Properties predicted by machine learning for materials that may not exist

* CdIn2Se2S2 (F-43m): ML-r2SCAN phonon free energy at 100 K 22.6 meV atom⁻¹
* Mg4Pt3Si20 (Pm-3n): ML-r2SCAN phonon free energy at 100 K 44.9 meV atom⁻¹
* KNiAsO4 (R-3): ML-r2SCAN+U phonon free energy at 100 K 65.2 meV atom⁻¹
* PtVO3 (Cmcm): ML-r2SCAN+U phonon free energy at 100 K 70.4 meV atom⁻¹
* PdCrTiO6 (P42nm): ML-r2SCAN phonon free energy at 100 K 72.7 meV atom⁻¹
* Ca4MgO6 (R-3c): ML-r2SCAN+U phonon free energy at 100 K 55.4 meV atom⁻¹
* Cu7Pd (Fm-3m): ML-r2SCAN phonon free energy at 100 K 27.2 meV atom⁻¹
* K6Na3AlSb4 (P63/mmc): ML-r2SCAN+rVV10 phonon free energy at 100 K 13.2 meV atom⁻¹
* C6H4Ag2N2O5 (P21/c): ML-r2SCAN+rVV10 phonon free energy at 100 K 158.5 meV atom⁻¹
* Cu2MnGeS4 (I-4): ML-r2SCAN phonon free energy at 100 K 34.2 meV atom⁻¹
* Li2Cr(SO4)2 (P312): ML-r2SCAN+U phonon free energy at 100 K 91.5 meV atom⁻¹
* ZnMnP4O12 (C2/c): ML-r2SCAN+U phonon free energy at 100 K 94.9 meV atom⁻¹
* MnHfSb2O8 (Cmmm): ML-r2SCAN+U phonon free energy at 100 K 67.5 meV atom⁻¹
* BaMgAlSn2 (Cmmm): ML-r2SCAN phonon free energy at 100 K 16.4 meV atom⁻¹
* LiSmPd (P-62m): ML-r2SCAN phonon free energy at 100 K 21.7 meV atom⁻¹
* ZnSO4 (Cmcm): ML-r2SCAN phonon free energy at 100 K 90.1 meV atom⁻¹
* InVF6 (P-31c): ML-r2SCAN+U phonon free energy at 100 K 51.2 meV atom⁻¹
* Ba2MgCuGa2F14 (C2/c): ML-r2SCAN phonon free energy at 100 K 48.1 meV atom⁻¹
* P4S3 (R3m): ML-r2SCAN+rVV10 phonon free energy at 100 K 47.1 meV atom⁻¹
* HfSnO4 (I-4m2): ML-r2SCAN phonon free energy at 100 K 66.7 meV atom⁻¹
* CaGdF6 (R-3): ML-r2SCAN phonon free energy at 100 K 34.2 meV atom⁻¹
* Ta5RhB2 (I4/mcm): ML-r2SCAN phonon free energy at 100 K 41.5 meV atom⁻¹
* Cu2MgSbTe3S (Cm): ML-r2SCAN+rVV10 phonon free energy at 100 K 18.6 meV atom⁻¹
* Ca2SnP2 (Cmc21): ML-r2SCAN+rVV10 phonon free energy at 100 K 29.6 meV atom⁻¹